Estimates from a network trained on simulations for materials that may not exist.

ML-r2SCAN+rVV10 predicts that AgMg(110)/TiO2(101) (rutile type) has a metal–substrate distance of 1.65 angstrom.